Output of a DFT surrogate for materials that may not exist (not first-principles results).

## P21/c MoO2(010) on Fm-3m K2Te(110)
ML-r2SCAN+rVV10 with HSE06 band edges results
remark: this method failed a lab check
electron barrier: 1.5 eV

## KPd2O4 (Pmmn), neutral O vacancy, O-rich
ML-r2SCAN results
formation energy: 1.4 eV

## Pd₂Si deposited on F-terminated diamond(110)
ML-r2SCAN results
interface energy: -3.6 J/m²

## (010) CrMg₂BaO₆ surface (Cmcm), from the bulk band edges
ML-HSE06 results
ionization energy: 7.1 eV

## Ca₂SiS₄ (Fddd)
ML-r2SCAN results
electronic permittivity by r2SCAN: 4.4

## Fm3̄m CaF₂(111)/Cmc2₁ Mg₂PN₃(100)
ML-r2SCAN+rVV10 with HSE06 band edges results
valence offset (film less substrate): -5.3 eV

## AgBa₃TaO₆ (P1̄), at 300 K
ML-r2SCAN results
isotopically pure lattice thermal conductivity: 1.5 W/(m K)

## LuTa on amorphous ZrO2
ML-r2SCAN results
remark: a learned potential made the glass; this method failed a lab check
effective work function: 3.6 eV

## a-Si₀.₁₃As₀.₂₈Se₀.₅₉
ML-r2SCAN+rVV10 results
remark: a learned potential made the glass
Young's modulus: 14 GPa

## Rb₂Ca₂US₆ (C2/m)
ML-r2SCAN+rVV10 results
formation energy: -1.8 eV/atom

## a-As₀.₃Sb₀.₂₃S₀.₄₇
an ML model of a learned potential results
density: 3.9 g/cm³

## BaCu₂SnSe₃S (P1)
ML-r2SCAN+rVV10 results
hole mass: 0.9 m_e

## interface between crystalline TaPd and HfO₂, with 4.5 interfacial O atoms per nm²
ML-r2SCAN results
remark: a learned potential made the glass; this method failed a lab check
effective work function: 4.3 eV

## HfPt₃ deposited on Ga₂AsP(001)
ML-r2SCAN results
interface energy: 1.1 J/m²

## CdZrN₂ (P4̄n2)
ML-QSGW results
predicted band gap: 3.1 eV

## Fe2O(AsO4) (P21/c)
ML-r2SCAN+U results
predicted band gap: 1.1 eV

## P6₃/mmc BaAgP(101̄0)/P2/c GdTaO₄(111̄)
ML-r2SCAN+rVV10 with HSE06 band edges results
remark: 4f levels left out
valence offset (film less substrate): 4.6 eV

## Ti₄Nb₃Rh (Im3̄m)
ML-r2SCAN results
shear modulus: 29 GPa

## TmLuOs (Pnma), (001) surface
ML-r2SCAN results
work function: 3.0 eV

## Zn₂Si₉Bi₂P₃Cl₁₁ (P1̄)
ML-r2SCAN and HSE06 results
static dielectric constant: 6.4

## LiEuP3O9 (P-1), (1-10) surface
ML-r2SCAN results
ionization energy: 3.2 eV

## Sb2BiTe (Pbcm), (010) surface
ML-r2SCAN results
work function: 4.3 eV

## BaMn(SeO₄)₂ (R3̄)
ML-r2SCAN results
hole mass: 8 m_e

## Re2P on Si(110), with segregated Ga
ML-r2SCAN results
interface energy: 1.1 J/m²